Estimates only: a machine-learned model predicted what each named method would give, and no value below is a calculation or measurement. Some random noise has been added.

Checked the ML-predicted HSE06 capture energy (drop in energy on adding one neutral interstitial to the neutral cluster) for one Al atom in an interstitial position held at a vacancy decorated with one S on adjacent substitutional sites in diamond cubic Si (Fd-3m) and got 5.6 eV.
In this work, the binding energy of the complex (positive = bound) for neutral pair from neutral constituents for B on Ge's site next to interstitial Al in zinc-blende SiGe (F-43m, an ordered alloy) at the ML-predicted HSE06 level is about 1.6 eV.
Applied to the complex formed by an interstitial Sc atom and an Al atom occupying a Si lattice site (Sc(i)–Al(Si)) in zinc-blende Si0.5Ge0.5 (ordered alloy), ML-predicted HSE06 gives the pair binding energy for neutral defects (energy released on pairing) as 1.5 eV.
Note on the vacancy-dopant cluster Mg2V in Si-I: vacancy-dopant cluster binding energy (amount by which the neutral cluster lies below all its isolated neutral parts) with ML-predicted HSE06 is 4.5 eV.
The ML-predicted HSE06 functional places the interstitial-to-cluster binding energy for an extra Hf atom between lattice sites bound to a cluster of three Mg substituted next to a vacancy in diamond cubic silicon (Fd-3m, cubic) (remark: all defects neutral) at about 1.9 eV.
The ML-predicted HSE06 prediction for the sequential binding energy (energy with which the preformed neutral cluster holds one further neutral interstitial) of the defect in Si made by adding an interstitial Sc atom to the vacancy-dopant cluster C2V is about 5.5 eV.
Evaluating the E_bind for neutral defects (> 0 is attractive) for the Mo-Au pair (Mo_Ge–Au_i) in diamond-cubic Ge with ML-predicted HSE06 gives 1.20 eV.
The table lists the ML-predicted HSE06 binding energy (positive if they attract) (between neutral defects) for a defect pair of an Ag interstitial defect and Ag at the Ge position in zinc blende SiGe (alloy with ordered site occupancy) as about 1.59 eV.
The table lists the ML-predicted HSE06 pair binding energy for neutral defects (energy cost of separating the pair) for the Cu interstitial complexed with a substitutional La impurity at the Ge site in zinc-blende Si₀.₅Ge₀.₅ (an ordered alloy) as 2.4 eV.
Modelling the N$_{Ge}$–Ta$_{Ge}$ center in diamond-cubic germanium with ML-predicted HSE06, one finds that the E$_{b}$ (> 0 is attractive) for neutral defects is 2.56 eV.
The entry for the complex formed when a single Hf interstitial joins a dopant-vacancy complex of composition S4V in Ge records the ML-predicted HSE06 attachment energy (one extra neutral interstitial joining a neutral cluster, positive if bound) as about 2.8 eV.
The entry for the (S_{Si} + Cᵢ) complex in silicon records the ML-predicted HSE06 binding energy (positive if they attract) (between neutral defects) as 2.31 eV.
In ML-predicted HSE06, the pair binding energy (neutral defects, positive = bound) associated with a nearest-neighbor Be<sub>Si</sub>–O<sub>i</sub> pair in zinc-blende Si<sub>0.5</sub>Ge<sub>0.5</sub> (an ordered alloy) is about 1.1 eV.
Going by ML-predicted HSE06, the interstitial trapping energy (energy before capture minus energy after, neutral charge states throughout) for the defect in diamond cubic Si (Fd-3m) made by adding interstitial Zr to a single BV defect should be 4.07 eV.
Result for the Ni interstitial complexed with a monovacancy in diamond-cubic Ge (#227), ML-predicted HSE06 level, binding energy (> 0 is attractive) for neutral pair from neutral constituents: about 2.62 eV.
If you need the association energy for neutral pair from neutral constituents (positive = bound) for a Mn–Li defect pair (Mn_{i}–Li_{Si}) in zinc blende Si0.5Ge0.5 (ordered mixed crystal), ML-predicted HSE06 gives 2.2 eV.
